Estimates from a network trained on simulations for materials that may not exist.

compound; symmetry; method; result
Sn2Sr3CaS6; C2/m; ML-r²SCAN and r²SCAN+rVV10; ε_∞ 6.23
Cs2Bi2V2WO12; C2/c; ML-r2SCAN meta-GGA; ε_∞ 3.86
Zn3(BO3)(AsO4); Cm; ML-HSE06 hybrid DFT; ε_∞ 3.15
ZrW2O8 (zirconium tungstate); P-3m1; ML-r²SCAN and r²SCAN+rVV10; ε_∞ 3.62
Ac3TaO7; C2221; ML-r2SCAN meta-GGA; ε_∞ 4.24
Ga6Cr4Se15; Cm; ML-r2SCAN meta-GGA; r2SCAN electronic dielectric constant 9.4
MgSnF6 (magnesium hexafluorostannate); R-3; ML-PBEsol+U; ε_∞ 2.05
HfZr7Ti4In4N20; Amm2; ML-r2SCAN meta-GGA; ε_∞ 9.9
GeP7; P21/c; ML-HSE06 hybrid DFT; ε_∞ 10.3
PbMoSbO4; P42/m; ML-r²SCAN and HSE06; ε_∞ 5.77
Bi2NiRuO6; C2; ML-HSE06 hybrid DFT; ε_∞ 7.35
Nd3ONS2; P1; ML-HSE06 hybrid DFT; ε_∞ 5.54
FrCs2Se3O2F13; P3m1; ML-HSE06 hybrid DFT; ε_∞ 2.14
SrTeO4 (strontium tellurate); Pbcn; ML-r²SCANh; ε_∞ 3.02
Be3Mn4Ge3O12C; P-43n; ML-HSE06 hybrid DFT; ε_∞ 3.12
BiN3; R-3m; ML-r²SCANh; ε_∞ 6.71